crystal  functional  remark  Young's modulus [GPa]
a-Sn₀.₆₈Al₀.₂₄Ga₀.₀₈O₁.₈₄  ML-r2SCAN+rVV10  a learned potential made the glass  139
amorphous W57Mg30Si13 oxide  ML-r2SCAN+rVV10  a learned potential made the glass  50.2
amorphous Ta58Zn32Ti10 oxide  ML-r2SCAN+rVV10  a learned potential made the glass  95
a-B₀.₆₉N₀.₃₁ (ρ = 1.775 g/cm³)  ML-r2SCAN+rVV10  a learned potential made the glass  147
amorphous Ta61Ti27Hf9Nb3 oxide  ML-r2SCAN+rVV10  a learned potential made the glass  100
a-Se₀.₅In₀.₂₈As₀.₂₂  ML-r2SCAN+rVV10  a learned potential made the glass  29.7
a-AlYLaOx (Al:Y:La = 69:16:15)  ML-r2SCAN+rVV10  a learned potential made the glass  118
amorphous Fe62Hf16Al15Ga7 oxynitride with 80% N  ML-r2SCAN+rVV10  a learned potential made the glass  145
amorphous Zn84In8Sb8 oxide  ML-r2SCAN+rVV10  a learned potential made the glass  96
a-B₀.₃₉Se₀.₃₄Mg₀.₂₇  ML-r2SCAN+rVV10  a learned potential made the glass  64
amorphous Ga48La39W13 oxide  ML-r2SCAN+rVV10  a learned potential made the glass  78
amorphous Si41Zr31Al16Ti12 oxide  ML-r2SCAN+rVV10  a learned potential made the glass  92
a-La₀.₃₃Zr₀.₃₂Ta₀.₂₉Zn₀.₀₆O₁.₉₂  ML-r2SCAN+rVV10  a learned potential made the glass  101
amorphous silicon-boron-carbon-nitrogen (2 at.% Si, 33 at.% B, 39 at.% C and 26 at.% N, ρ = 2.987 g/cm³)  ML-r2SCAN+rVV10  a learned potential made the glass  490
a-Te₀.₃₉B₀.₃₃W₀.₂₈O₂.₁₂  ML-r2SCAN+rVV10  a learned potential made the glass  43.6
a-La₀.₆₂Ta₀.₃₈O₁.₈₈  ML-r2SCAN+rVV10  a learned potential made the glass  85
a-SiHfOx (Si:Hf = 75:25)  ML-r2SCAN+rVV10  a learned potential made the glass  71
a-B₀.₄₉W₀.₃Ge₀.₁₆Ca₀.₀₅O₂  ML-r2SCAN+rVV10  a learned potential made the glass  35.1
a-As₀.₄₃Te₀.₂₉S₀.₂₈  ML-r2SCAN+rVV10  a learned potential made the glass  17.8
amorphous Ti73Si27 oxynitride with 32% N  ML-r2SCAN+rVV10  a learned potential made the glass  140
a-N₀.₄₇Bi₀.₂₂H₀.₂₁Ti₀.₁ (ρ = 2.367 g/cm³)  ML-r2SCAN+rVV10  a learned potential made the glass  86
amorphous Fe66Co24Ni10  ML-r2SCAN meta-GGA  a learned potential made the glass; the modulus is about 15% above a fully relaxed glass's  154
amorphous Zr64Sr27Ti9 oxide  ML-r2SCAN+rVV10  a learned potential made the glass  103
a-Se₀.₄₂Ag₀.₃₉Sb₀.₁₂N₀.₀₇  ML-r2SCAN+rVV10  a learned potential made the glass  33.6